ML-r2SCAN+rVV10 predicts that MgGe2Se5 in C2221 (temperature: 300) has an isotropic average of the lattice thermal conductivity tensor at 300 K without isotopic disorder (phonon Boltzmann equation, r2SCAN meta-GGA) of 2.22 W/m-K.
ML-r2SCAN predicts that CuSbTeS in Pnma (at 300 K) has a lattice thermal conductivity without isotope scattering of 1.73 W/m-K.
ML-r2SCAN+rVV10 gives strontium trisulfide in P-421m (calculated at 300 K) a lattice thermal conductivity without isotope scattering of 1.64 W/m-K.
ML-r2SCAN predicts that SrBaB2O5 in P21/c (calculated at 300 K) has a lattice thermal conductivity without isotope scattering of 1.49 W/m-K.
ML-r2SCAN+rVV10 gives RbSbSiS4 in Pm (at 300 K) a lattice thermal conductivity without isotope scattering of 0.69 W/m-K.
ML-r2SCAN+rVV10 predicts that CuRa4AsS3 in P-1 (calculated at 300 K) has a lattice thermal conductivity without isotope scattering of 1.30 W/m-K.
ML-r2SCAN gives SnSi3O8 in P3221 an isotropic average of the lattice thermal conductivity tensor at 300 K without isotopic disorder (phonon Boltzmann equation, r2SCAN meta-GGA) of 2.48 W/m-K.
ML-r2SCAN+rVV10 predicts that Bi2SeS2 in R-3m (temperature: 300) has an isotropic average of the lattice thermal conductivity tensor at 300 K without isotopic disorder (phonon Boltzmann equation, r2SCAN meta-GGA) of 2.37 W/m-K.
ML-r2SCAN+rVV10 predicts that CoAgTe2 in I-42d has an isotropic average of the lattice thermal conductivity tensor at 300 K without isotopic disorder (phonon Boltzmann equation, r2SCAN meta-GGA) of 1.41 W/m-K.
ML-r2SCAN+U predicts that Ta3Ni7B3W2O24 in Pnma (calculated at 300 K) has a lattice thermal conductivity without isotope scattering of 5.6 W/m-K.
ML-r2SCAN+rVV10 predicts that InCdSbTe in R3m (temperature: 300) has an isotropic average of the lattice thermal conductivity tensor at 300 K without isotopic disorder (phonon Boltzmann equation, r2SCAN meta-GGA) of 5.9 W/m-K.
ML-r2SCAN+rVV10 predicts that LaRbSiSe4 in P21 (calculated at 300 K) has a lattice thermal conductivity without isotope scattering of 0.60 W/m-K.
ML-r2SCAN predicts that RbInO2 in P-1 has an isotropic average of the lattice thermal conductivity tensor at 300 K without isotopic disorder (phonon Boltzmann equation, r2SCAN meta-GGA) of 2.69 W/m-K.
ML-r2SCAN gives AgGe2Si21O48 in P1 (calculated at 300 K) a lattice thermal conductivity without isotope scattering of 2.82 W/m-K.
ML-r2SCAN+rVV10 predicts that Pb2S2Se6 in R-3 (temperature: 300) has an isotropic average of the lattice thermal conductivity tensor at 300 K without isotopic disorder (phonon Boltzmann equation, r2SCAN meta-GGA) of 0.82 W/m-K.
ML-r2SCAN predicts that green phase CuTm2BaO5 (calculated at 300 K) has a lattice thermal conductivity without isotope scattering of 4.3 W/m-K.
ML-r2SCAN gives Gd2O2ICl in P4mm (temperature: 300) an isotropic average of the lattice thermal conductivity tensor at 300 K without isotopic disorder (phonon Boltzmann equation, r2SCAN meta-GGA) of 4.3 W/m-K.
ML-r2SCAN+U gives LiCrGe2O6 in R-3 (at 300 K) a lattice thermal conductivity without isotope scattering of 11.6 W/m-K.
ML-r2SCAN+rVV10 gives ULa2Se5 in Pnma (calculated at 300 K) a lattice thermal conductivity without isotope scattering of 1.55 W/m-K.
ML-r2SCAN gives SnYBaP3 in P1 (temperature: 300) an isotropic average of the lattice thermal conductivity tensor at 300 K without isotopic disorder (phonon Boltzmann equation, r2SCAN meta-GGA) of 2.09 W/m-K.
ML-r2SCAN gives VCuRb2Se2S2 in C2 (temperature: 300) an isotropic average of the lattice thermal conductivity tensor at 300 K without isotopic disorder (phonon Boltzmann equation, r2SCAN meta-GGA) of 0.59 W/m-K.
ML-r2SCAN predicts that CdHo2Ge4O12 in P-1 (calculated at 300 K) has a lattice thermal conductivity without isotope scattering of 2.55 W/m-K.
ML-r2SCAN predicts that Bi2Ga4O9 in Pbam (at 300 K) has a lattice thermal conductivity without isotope scattering of 3.8 W/m-K.
ML-r2SCAN gives CuSiGaSe in R3m (calculated at 300 K) a lattice thermal conductivity without isotope scattering of 11.5 W/m-K.
ML-r2SCAN gives Sr6MgRu2S12 in C2/m (at 300 K) a lattice thermal conductivity without isotope scattering of 1.20 W/m-K.
ML-r2SCAN gives HgZn2Se3 in Pmn21 (calculated at 300 K) a lattice thermal conductivity without isotope scattering of 1.59 W/m-K.
ML-r2SCAN gives Ta2Ca4O9 in P42/mnm an isotropic average of the lattice thermal conductivity tensor at 300 K without isotopic disorder (phonon Boltzmann equation, r2SCAN meta-GGA) of 3.16 W/m-K.
ML-r2SCAN predicts that NbHfGaO6 in I-4 (calculated at 300 K) has a lattice thermal conductivity without isotope scattering of 4.9 W/m-K.
ML-r2SCAN gives MoGd2O6 in P212121 (calculated at 300 K) a lattice thermal conductivity without isotope scattering of 2.60 W/m-K.
ML-r2SCAN+rVV10 predicts that Sr5I8Cl2 in P4/n (calculated at 300 K) has a lattice thermal conductivity without isotope scattering of 0.56 W/m-K.
ML-r2SCAN+U predicts that OsCoAsO6 in P-31c (calculated at 300 K) has a lattice thermal conductivity without isotope scattering of 8.3 W/m-K.
ML-r2SCAN+rVV10 gives NiSc4S5N4 in P1 (calculated at 300 K) a lattice thermal conductivity without isotope scattering of 3.07 W/m-K.